ML-r2SCAN+rVV10 gives a (105)-oriented Ga2AlAs3 surface (I-4m2, tetragonal) a VBM depth below vacuum of 5.4 eV.
ML-r²SCAN gives a (101)-oriented HfGeO4 surface (P2_12_12_1, orthorhombic) a VBM depth below vacuum of 7.2 eV.
ML-r2SCAN+U+rVV10 predicts that a (210)-oriented Ni3CoO4 surface (Pm-3m, cubic) has a VBM depth below vacuum of 4.8 eV.
ML-r²SCAN gives the (001) surface of ScO(NO3) (Pmmn) a VBM depth below vacuum of 8.2 eV.
ML-r²SCAN gives a (011)-oriented monazite-type SrSeO4 surface a VBM depth below vacuum of 7.8 eV.
ML-r²SCAN gives a (110)-oriented LaNbReO6 surface (Pna2_1, orthorhombic) a VBM depth below vacuum of 3.9 eV.
ML-r2SCAN+D4 predicts that a (001)-oriented ZnHVTeO6 surface (P2_1, monoclinic) has a VBM depth below vacuum of 7.4 eV.
ML-r2SCAN+rVV10 predicts that a (001)-oriented CdIn2SnP4 surface (I-42m, tetragonal) has a VBM depth below vacuum of 5.2 eV.